Values estimated by a neural network for possibly hypothetical materials

According to ML-r2SCAN+rVV10 with HSE06 band edges, a P-6m2 ZrTe(10-11)/I4/mmm Ba2HfS4(001) stack (remark: this method failed a lab check) has an electron barrier of -0.82 eV.

According to ML-r2SCAN meta-GGA, Ba10Sc2In3O15F5 (P21) has a mean electron mass of 0.55 m_e.

According to ML-r2SCAN+rVV10, TcI3Cl (Cc) has an estimated band gap of 1.00 eV.

According to ML-r2SCAN+rVV10 with HSE06 band edges, a P-4m2 Si3Ge(112) [diamond structure (110)]/P42/mnm MnO2(100) heterostructure has a valence offset (film less substrate) of 1.37 eV.

According to ML-r2SCAN on a learned potential's paths, migration of the Pd interstitial in Pd3Au7 (C2/m) (path: the easiest) has a migration barrier of 0.46 eV.

At the ML-r2SCAN meta-GGA level, YSc2S3 (P-3m1) shows a shear modulus of 55 GPa.

According to ML-HSE06 hybrid DFT, Na4Bi2O5(010) (Pnna) (from the bulk band edges) has an ionization energy of 5.15 eV.

At the ML-r2SCAN meta-GGA level, Hg6Ga2Te9(100) (P-4n2) shows an ionization energy of 5.20 eV.

According to ML-r2SCAN meta-GGA, LiNiGa4 (Cmcm) has a bulk modulus of 81 GPa.

At the ML-r2SCAN+rVV10 level, the F-43m BAs(110)/P21/c SrBiO3(010) interface (remark: this method failed a lab check) shows a work of separation of 2.36 J/m².

At the ML-r2SCAN+rVV10 level, Co(0001) on Bi2O3(010) (bismite structure) (remark: this method failed a lab check) shows a work of separation of 1.01 J/m².

According to ML-r2SCAN+rVV10, the Cmcm TiSi2(010)/F-43m GaSb(110) interface (remark: this method failed a lab check) has a work of separation of 1.58 J/m².